Values estimated by a neural network for materials that may not exist.

ordered AcAl₃Sn₀.₅Ge₀.₅Pt in R3̄m by ML-DFT-r2SCAN => phonon-limited resistivity at 300 K 26.3 μΩ cm
Ra-Ba-Pt compound RaBaPt in R3̄m by ML-DFT-r2SCAN => phonon-limited resistivity at 300 K 27.3 μΩ cm
Ni-Ir compound Ni₃Ir₈ in C2/m by ML-DFT-r2SCAN => phonon-limited resistivity at 300 K 30.6 μΩ cm
Mg-Pd compound Mg₃Pd in P6₃cm by ML-PBEsol + SOC => phonon-limited resistivity at 300 K 13.0 μΩ cm
MoNb₃C₃N in P3̄ by ML-DFT-r2SCAN => phonon-limited resistivity at 300 K 61 μΩ cm
PrZn₂Si₂ (praseodymium zinc silicide) in P4/mbm by ML-DFT-r2SCAN => phonon-limited resistivity at 300 K 25.0 μΩ cm
Ga-Pd-In compound Ga₂Pd₂In in P4/mbm by ML-DFT-r2SCAN => phonon-limited resistivity at 300 K 17.1 μΩ cm
Zr2Pt3V5 in Cmc21 by ML-DFT-r2SCAN => phonon-limited resistivity at 300 K 131 μΩ cm
RhGe₂ (rhodium germanide) in Cmce by ML-DFT-r2SCAN => phonon-limited resistivity at 300 K 33.5 μΩ cm
Hf6ZrCo2Si2Ge in Pmma by ML-DFT-r2SCAN => phonon-limited resistivity at 300 K 106 μΩ cm
LaSc8Ge2S8 in P2/m by ML-PBEsol + SOC => phonon-limited resistivity at 300 K 26.3 μΩ cm
VCoP (vanadium cobalt phosphide) in Pnma by ML-DFT-r2SCAN => phonon-limited resistivity at 300 K 106 μΩ cm
Au-In-Ga compound AuInGa in I4̄2m by ML-DFT-r2SCAN => phonon-limited resistivity at 300 K 10.4 μΩ cm
AlGe₂ (aluminum germanide) in P6₃/mmc by ML-DFT-r2SCAN => phonon-limited resistivity at 300 K 25.7 μΩ cm
Nb2GaC in P63/mmc by ML-DFT-r2SCAN => phonon-limited resistivity at 300 K 22.5 μΩ cm
In-Pt-W compound In₄Pt₄W in P2₁/c by ML-PBEsol + SOC => phonon-limited resistivity at 300 K 40.2 μΩ cm
Au₂Rh₂Ga₂ZnNa in Amm2 by ML-DFT-r2SCAN => phonon-limited resistivity at 300 K 15.3 μΩ cm
Al₉P (aluminum phosphide) in P4/mmm by ML-DFT-r2SCAN => phonon-limited resistivity at 300 K 5.4 μΩ cm
Hf₂ZnN (hafnium zinc nitride) in P6₃/mmc by ML-DFT-PBEsol => phonon-limited resistivity at 300 K 35.7 μΩ cm
cubic Laves phase Ir₂Sr by ML-DFT-PBEsol => phonon-limited resistivity at 300 K 115 μΩ cm
Cu-Ga compound CuGa in P2₁3 by ML-DFT-r2SCAN => phonon-limited resistivity at 300 K 13.7 μΩ cm
In₄CS₃ in C2/m by ML-DFT-r2SCAN => phonon-limited resistivity at 300 K 66 μΩ cm
BaMnGe (barium manganese germanide) in Pnma by ML-DFT-r2SCAN => phonon-limited resistivity at 300 K 163 μΩ cm
Co₅S₄ (cobalt sulfide) in P2₁/c by ML-DFT-PBEsol => phonon-limited resistivity at 300 K 47 μΩ cm